These calculated values have been blurred a little, so none is exact

WS2 in P63/mmc, Br migration by the interstitial mechanism, bulk 2H, charge +1 by approximate HSE -> migration barrier in the (0 0 1) plane 0.22 eV
monoclinic ordered Hf$_{0.5}$Zr$_{0.5}$O$_2$ in Pc, no. 7, magnesium dopant on a hafnium site next to a tungsten dopant on a hafnium site, compositionally ordered alloy by approximate HSE (remark: some electrons of Mg_Hf–W_Hf(-5) may be the host's own; Mg_Hf–W_Hf(-5) may not be converged; some electrons of Mg_Hf–W_Hf(-6) may be the host's own; Mg_Hf–W_Hf(-6) may not be converged) -> (-5/-6) level relative to the valence band maximum 5.33 eV
alpha-quartz silicon(IV) oxide in P3$_2$21, no. 154, phosphorus dopant on a silicon site next to a phosphorus dopant on a silicon site by approximate HSE (remark: the host may rearrange around P_Si–P_Si(0); the host may rearrange around P_Si–P_Si(-2)) -> (0/-2) level relative to the valence band maximum 6.98 eV
monoclinic hafnium(IV) oxide in P2$_1$/c, no. 14, scandium dopant on a hafnium site next to a tungsten dopant on a hafnium site by approximate HSE -> binding energy E$_b$ for (Sc$_{Hf}$-W$_{Hf}$)$^{-2}$ formed from Sc$_{Hf}^{-1}$ + W$_{Hf}^{-1}$ (isolated defects minus complex) -0.2 eV
CaF2 in Fm-3m, vacancy of Ca next to a vacancy of Ca by approximate HSE (remark: the host may rearrange around v_Ca–v_Ca(-1); the host may rearrange around v_Ca–v_Ca(-2)) -> (-1/-2) level relative to the valence band maximum 1.83 eV
β-gallium sesquioxide, germanium dopant on a gallium site next to an indium dopant on a gallium site by approximate HSE -> binding energy E$_b$ for (Ge$_{Ga}$-In$_{Ga}$)$^{+1}$ formed from Ge$_{Ga}^{+1}$ + In$_{Ga}^{0}$ (isolated defects minus complex) -0.03 eV
diamond-cubic elemental silicon in Fd$\bar{3}$m, no. 227, migration of the hafnium interstitial, 1+ charge state, unpaired electrons: 3 by approximate HSE (remark: If the spin changes on the way, to 1 unpaired electrons, the barrier in r2SCAN could be as low as 2.18 eV; If the spin changes on the way, to 1 unpaired electrons, the barrier in HSE06 could be as low as 2.21 eV) -> E$_m$ (3D) 2.81 eV
rhombohedral perovskite lanthanum aluminium oxide, strontium dopant on a lanthanum site next to hydrogen at an interstitial site by approximate HSE -> binding energy E$_b$ for (Sr$_{La}$-H$_{i}$)$^{+1}$ formed from Sr$_{La}^{0}$ + H$_{i}^{+1}$ (isolated defects minus complex) -0.15 eV
zinc-blende gallium monoarsenide in F$\bar{4}$3m, no. 216, indium dopant on a gallium site next to a sulfur dopant on an arsenic site by approximate HSE -> binding energy E$_b$ for p-type limit, E$_F$ = E$_v$ (isolated defects minus complex) 0.37 eV
θ-aluminum(III) oxide, magnesium dopant on an aluminum site next to a nitrogen dopant on an oxygen site by approximate HSE (remark: Mg_Al–N_O(+3) has rearranged away from the named sites; the host may rearrange around Mg_Al–N_O(+3)) -> binding energy E$_b$ for p-type limit, E$_F$ = E$_v$ (isolated defects minus complex) 1.26 eV
monoclinic ZrO2 in P21/c, N on O's site next to interstitial H by approximate HSE -> (0/-2) level's depth below the conduction band minimum 0.76 eV
wurtzite gallium mononitride in P6$_3$mc, no. 186, beryllium dopant on a gallium site next to a lithium dopant on a gallium site by approximate HSE (remark: the host may rearrange around Be_Ga–Li_Ga(0)) -> (0/-2) level relative to the valence band maximum 1.06 eV
3C-SiC in F-43m, Al on Si's site next to B on C's site by approximate HSE -> (-1/-2) level relative to the valence band maximum 1.79 eV
zircon-type hafnium(IV) silicate in I4$_1$/amd, no. 141, fluorine–vacancy pair moving on the oxygen sublattice, 1+ charge state by approximate HSE -> E$_m$ (3D) 4.25 eV
zinc-blende aluminium arsenide in F$\bar{4}$3m, no. 216, migration of the bromine interstitial, 1- charge state by approximate HSE -> E$_m$ (3D) 0.8 eV
diamond-cubic germanium in Fd$\bar{3}$m, no. 227, gallium-vacancy complex by approximate HSE -> binding energy E$_b$ for (Ga$_{Ge}$-V$_{Ge}$)$^{0}$ formed from Ga$_{Ge}^{-1}$ + V$_{Ge}^{0}$ + h⁺ (isolated defects minus complex) 0.53 eV
c-boron nitride, boron vacancy next to hydrogen at an interstitial site by approximate HSE -> (-1/-2) level's depth below the conduction band minimum 3.22 eV
cubic carbon in Fd$\bar{3}$m, no. 227, substitutional aluminum impurity next to a substitutional nitrogen impurity by approximate HSE -> binding energy E$_b$ for neutral pair from neutral constituents (isolated defects minus complex) 5.93 eV
bixbyite diindium trioxide in Ia$\bar{3}$, no. 206, zinc dopant on an indium site next to fluorine at an interstitial site by approximate HSE (remark: Zn_In–F_i can rearrange into a lower defect; F_i can rearrange into a lower defect) -> binding energy E$_b$ for (Zn$_{In}$-F$_{i}$)$^{-1}$ formed from Zn$_{In}^{-1}$ + F$_{i}^{0}$ (isolated defects minus complex) 0.51 eV
InP in F-43m, S migration by the vacancy mechanism, zinc-blende, on P's site, paired with a vacancy of P, charge 0 by approximate r²SCAN -> E$_m$ (3D) 2.32 eV
B1 magnesium monoxide, nitrogen dopant on an oxygen site next to a scandium dopant on a magnesium site by approximate HSE -> binding energy E$_b$ for (N$_{O}$-Sc$_{Mg}$)$^{+1}$ formed from N$_{O}^{0}$ + Sc$_{Mg}^{+1}$ (isolated defects minus complex) -0.08 eV
2H-tungsten(IV) selenide in P6$_3$/mmc, no. 194, nitrogen dopant on a selenium site next to a phosphorus dopant on a selenium site by approximate HSE (remark: N_Se–P_Se(-2) has its parts in two layers) -> (-1/-2) level relative to the valence band maximum 0.17 eV
wurtzite aluminium nitride, beryllium dopant on an aluminum site next to a gallium dopant on an aluminum site by approximate HSE -> (0/-1) level's depth below the conduction band minimum 4.77 eV
β-trisilicon tetranitride in P6$_3$/m, no. 176, germanium dopant on a silicon site by approximate HSE -> (0/-2) level relative to the valence band maximum 4.99 eV
C-type scandium sesquioxide, zirconium dopant on a scandium site next to the oxygen vacancy by approximate HSE -> binding energy E$_b$ for (Zr$_{Sc}$-V$_{O}$)$^{-2}$ formed from Zr$_{Sc}^{-1}$ + V$_{O}^{-1}$ (isolated defects minus complex) -0.02 eV
ZnS in F-43m, B migration by the interstitial mechanism, zinc-blende, charge -1 by approximate HSE -> E$_m$ (3D) 0.53 eV
molybdenite (moly disulfide) in P6$_3$/mmc, no. 194, oxygen dopant on a sulfur site next to a titanium dopant on a molybdenum site by approximate HSE -> binding energy E$_b$ for neutral pair from neutral constituents (isolated defects minus complex) 0.41 eV
A-lanthanum sesquioxide, silicon dopant on a lanthanum site next to a strontium dopant on a lanthanum site by approximate HSE -> binding energy E$_b$ for neutral pair from neutral constituents (isolated defects minus complex) 4.55 eV
zinc-blende GaP in F-43m, Mg on Ga's site next to S on P's site by approximate HSE -> binding energy E$_b$ for (Mg$_{Ga}$-S$_{P}$)$^{0}$ formed from Mg$_{Ga}^{-1}$ + S$_{P}^{+1}$ (isolated defects minus complex) 0.87 eV
anatase titanium(IV) oxide in I4$_1$/amd, no. 141, niobium dopant on a titanium site next to hydrogen at an interstitial site by approximate HSE -> binding energy E$_b$ for n-type limit, E$_F$ = E$_c$ (isolated defects minus complex) -0.46 eV